All values below are estimates from a machine-learned model of what the named method would give, not calculations or measurements. Some random noise has been added.

For the interface segregation energy (referenced to the dopant inside the semiconductor, negative if the best interface site attracts it) for the C-on-Si substitution where Zr5Ge3 meets Si(111) (remark: an idealized interface), the ML-predicted r2SCAN value is -1.7 eV.
The ML-predicted HSE06 pair stabilization energy (energy saved by combining two neutral defects into a neutral complex) for La at a site normally held by W next to the C-on-Se substitution in bulk 2H-WSe2 is about 0.97 eV.
Next is substitutional Pt on the In site as a nearest neighbour of the V_In defect in bixbyite In2O3, where ML-predicted HSE06 puts the neutral-pair binding energy at about 0.84 eV.
With ML-predicted r2SCAN, the interface segregation energy for As at a site normally held by Si sitting between the WSi2 (MoSi2 type) film and the SiGe(001) surface (remark: an idealized interface) is about -0.8 eV.
For ZnS (F-43m) containing Sb on the S sublattice and interstitial Al as nearest neighbours, we find the ML-predicted HSE06 binding energy (drop in energy from two distant neutral defects to one neutral pair) to be about 3.84 eV.
